At the ML-r²SCAN+rVV10 shifted to the HSE06 gap level, Mn$_{6}$H$_{26}$N$_{4}$O$_{10}$S$_{2}$ (#1) shows a Δn (long-wavelength limit) of 0.044. At the ML-r²SCAN+rVV10 shifted to the HSE06 gap level, Cs$_{2}$HgS$_{2}$ (#72) shows a Δn (long-wavelength limit) of 0.153. At the ML-r²SCAN+rVV10 shifted to the HSE06 gap level, C2H9BSrN (P21/c) shows a Δn (long-wavelength limit) of 0.0178. According to ML-r²SCAN+U shifted to the HSE06 gap, CoGeF$_{6}$ (#14) has a Δn (long-wavelength limit) of 0.0046. At the ML-r²SCAN+U shifted to the HSE06 gap level, Pb$_{2}$NiPuO$_{8}$ (#65) shows a Δn (long-wavelength limit) of 0.29. At the ML-r²SCAN shifted to the HSE06 gap level, NaBiNiTeO$_{6}$ (#4) shows a Δn (long-wavelength limit) of 0.042. At the ML-r²SCAN shifted to the HSE06 gap level, Na2SiTeSe2 (Cmc21) shows a Δn (long-wavelength limit) of 0.183. According to ML-r²SCAN+U shifted to the HSE06 gap, tetragonal Pr$_{2}$NiO$_{4}$ (#139) has a Δn (long-wavelength limit) of 0.096. According to ML-r²SCAN shifted to the HSE06 gap, Na$_{2}$PuO$_{2}$Cl$_{4}$ (#12) has a Δn (long-wavelength limit) of 0.093. At the ML-r²SCAN shifted to the HSE06 gap level, BaSrCd2O2Se2 (P3m1) shows a Δn (long-wavelength limit) of 0.138. According to ML-r²SCAN+U shifted to the HSE06 gap, CsMnZrF$_{7}$ (#63) has a Δn (long-wavelength limit) of 0.0114. According to ML-r²SCAN shifted to the HSE06 gap, BaScNbF$_{7}$ (#146) has a Δn (long-wavelength limit) of 0.0229. At the ML-r²SCAN shifted to the HSE06 gap level, Cu$_{3}$AgP$_{8}$ (#7) shows a Δn (long-wavelength limit) of 0.093. At the ML-r²SCAN+U shifted to the HSE06 gap level, Mn2Ta3VO12 (P-1) shows a Δn (long-wavelength limit) of 0.176. According to ML-r²SCAN shifted to the HSE06 gap, Rb$_{2}$HfIn$_{2}$Rh$_{2}$F$_{16}$ (#149) has a Δn (long-wavelength limit) of 0.035. According to ML-r²SCAN+rVV10 shifted to the HSE06 gap, Li$_{2}$SrThSe$_{4}$ (#10) has a Δn (long-wavelength limit) of 0.108. According to ML-r²SCAN+U shifted to the HSE06 gap, ZnCoMn3O8 (Cm) has a Δn (long-wavelength limit) of 0.203. At the ML-r²SCAN shifted to the HSE06 gap level, RbLi2AsS4 (I-42m) shows a Δn (long-wavelength limit) of 0.0255. According to ML-r²SCAN shifted to the HSE06 gap, KNb(NO$_{3}$)Cl$_{3}$ (#14) has a Δn (long-wavelength limit) of 0.071. According to ML-r²SCAN+rVV10 shifted to the HSE06 gap, AgPd$_{2}$PaS$_{5}$ (#36) has a Δn (long-wavelength limit) of 0.44. According to ML-r²SCAN+rVV10 shifted to the HSE06 gap, Ti4SnO10 (P-1) has a Δn (long-wavelength limit) of 0.167. At the ML-r²SCAN shifted to the HSE06 gap level, Ba$_{4}$La$_{3}$Y$_{3}$Sn$_{4}$O$_{16}$F$_{10}$ (#35) shows a Δn (long-wavelength limit) of 0.028. According to ML-r²SCAN+rVV10 shifted to the HSE06 gap, K$_{3}$Ce$_{2}$PuSe$_{6}$ (#12) has a Δn (long-wavelength limit) of 0.141. At the ML-r²SCAN+rVV10 shifted to the HSE06 gap level, Er(SbO$_{3}$)$_{3}$ (#139) shows a Δn (long-wavelength limit) of 0.038. According to ML-r²SCAN shifted to the HSE06 gap, NaRbGeF6 (P-31c) has a Δn (long-wavelength limit) of 0.0024. According to ML-r²SCAN+rVV10 shifted to the HSE06 gap, KLaSeTe (#160) has a Δn (long-wavelength limit) of 0.140. According to ML-r²SCAN+rVV10 shifted to the HSE06 gap, Rb$_{2}$NiHg$_{2}$Te$_{4}$ (#69) has a Δn (long-wavelength limit) of 0.45. At the ML-r²SCAN+U shifted to the HSE06 gap level, Lu3TiO6 (R-3) shows a Δn (long-wavelength limit) of 0.0254. According to ML-r²SCAN+rVV10 shifted to the HSE06 gap, Y3MnInS7 (P63) has a Δn (long-wavelength limit) of 0.040. At the ML-r²SCAN+rVV10 shifted to the HSE06 gap level, CsCdPBr$_{6}$ (#149) shows a Δn (long-wavelength limit) of 0.029. At the ML-r²SCAN+rVV10 shifted to the HSE06 gap level, LiNpH$_{2}$Br$_{8}$ (#2) shows a Δn (long-wavelength limit) of 0.114. According to ML-r²SCAN+rVV10 shifted to the HSE06 gap, C$_{5}$H$_{9}$N$_{3}$Te (#2) has a Δn (long-wavelength limit) of 0.46.